Note: every value here is a machine-learned estimate of the named method's result; none was calculated or measured. Some random noise has been added.

Density functional theory with ML-estimated HSE06 puts the pair binding energy (neutral charge states, negative if unbound) for SiGe, ordered as zinc blende (the real alloy is random) containing the Ge monovacancy and Ba on the Si sublattice as nearest neighbours at 3.1 eV.
The ML-estimated HSE06 data give the binding energy of the added interstitial for the complex formed when the Al interstitial joins a dopant-vacancy complex of composition TeV in Si (Fd-3m) (remark: all defects neutral) as 5.08 eV.
Evaluating the interstitial binding energy (relative to the existing neutral cluster and a distant neutral interstitial, positive if bound) for germanium containing S at an interstitial site attached to the Al2V cluster with ML-estimated HSE06 gives about 4.4 eV.
Applied to the O-on-Si substitution next to Co substituting for Si in SiGe, ML-estimated HSE06 gives the pair dissociation energy (energy needed to split the neutral pair into isolated neutral defects) as about 1.2 eV.
The value we adopt for the ML-estimated HSE06 complex binding energy (sum of the two neutral formation energies minus that of the neutral pair) of the 1NN complex of the Mn_Si substitutional defect with one Nb atom in place of a host Ge atom in SiGe (F-43m) is 3.03 eV.
Going by ML-estimated HSE06, the pair dissociation energy (energy needed to split the neutral pair into isolated neutral defects) for the Al_Ge substitutional defect in the first coordination shell of the Ag_Si substitutional defect in SiGe (F-43m) should be 0.4 eV.
In ML-estimated HSE06, the defect-pair binding energy associated with the nearest-neighbour pair of one Al atom in an interstitial position and a single Zn atom replacing Ge in SiGe, ordered as zinc blende (the real alloy is random) (remark: all defects neutral) is 1.9 eV.
The ML-estimated HSE06 functional places the pair binding strength (energy by which the neutral pair lies below its separate neutral constituents) for a single Li interstitial directly beside the Sb_Si substitutional defect in SiGe, ordered as zinc blende (the real alloy is random) at about 0.16 eV.
When the defect in Si (Fd-3m) made by adding one Hf atom in an interstitial position to a single B2V defect is treated with ML-estimated HSE06, the attachment energy (one extra neutral interstitial joining a neutral cluster, positive if bound) is 4.9 eV.
System: the 1NN complex of the O interstitial with a single S atom replacing Ge in germanium; functional: ML-estimated HSE06; pair dissociation energy (energy needed to split the neutral pair into isolated neutral defects): 0.9 eV.
Q: What is the ML-estimated HSE06 neutral-interstitial binding energy for the vacancy-dopant cluster Mg3V in Ge after capturing the Zr_i defect? A: about 2.1 eV.
For reference, the ML-estimated HSE06 pair binding strength (energy by which the neutral pair lies below its separate neutral constituents) for the first-neighbour pair formed by a single C interstitial and the O interstitial in germanium is about 0.7 eV.
As for a vacancy with two P and two Zn on neighbouring lattice sites in germanium, the total binding energy (neutral cluster relative to all its separate neutral parts, positive if bound) with ML-estimated HSE06 comes out at 4.81 eV.
When the Ta interstitial next to a substitutional Sr atom in silicon is treated with ML-estimated HSE06, the neutral-pair binding energy (positive when the pair is more stable than its separate neutral parts) is 2.73 eV.
ML-estimated HSE06 | the vacancy-dopant cluster SbZn3V in silicon | cluster binding energy (isolated neutral vacancy and dopants minus the neutral cluster) | 7.57 eV
The ML-estimated HSE06 data give the binding energy (neutral pair relative to its separate neutral parts, positive if bound) for an extra H atom between lattice sites and one Ba atom in place of a host Ge atom in adjacent positions in the SiGe, ordered as zinc blende (the real alloy is random) lattice as about 2.4 eV.
As for a single C atom replacing Ge and the Cu_Si substitutional defect side by side in SiGe, the neutral binding energy (referenced to the two isolated neutral defects, positive if pairing is favoured) with ML-estimated HSE06 comes out at 0.52 eV.
